The numbers that follow are not calculations or measurements: all are machine-learned estimates of what the specified method would give. Some random noise has been added.

Method: ML-estimated HSE06; property: defect-defect binding energy; structure: the first-neighbour pair formed by an interstitial S atom and a single Co interstitial in Ga2O3 (C2/m) (remark: all defects neutral); value: 3.5 eV.
The ML-estimated HSE06 value of the binding energy (drop in energy from two distant neutral defects to one neutral pair) for Cr occupying one W site as a nearest neighbour of a single W vacancy in WSe2 (P63/mmc) is about 0.27 eV.
For the first-neighbour pair formed by the C-on-Sn substitution and an extra O atom between lattice sites in SnO (P4/nmm) (remark: all defects neutral), we find the ML-estimated HSE06 pair binding energy to be about 1.8 eV.
Checked the ML-estimated HSE06 neutral-state binding energy for substitutional P on the O site in the first coordination shell of one As atom in place of a host O atom in SnO and got 0.3 eV.
The predicted neutral complex binding energy for the nearest-neighbour configuration of Sc substituting for Ti and one Ga atom in place of a host Ti atom in tetragonal SrTiO3, using ML-estimated HSE06, is 0.48 eV.
As for AlN (P63mc) with one Sb atom in place of a host Al atom sitting right next to substitutional W on the Al site, the neutral-pair binding energy with ML-estimated HSE06 comes out at -0.4 eV.
Applied to La at a site normally held by Zn and one N atom in an interstitial position on neighbouring sites in wurtzite ZnO (remark: all defects neutral), ML-estimated HSE06 gives the defect-defect binding energy as about 2.14 eV.
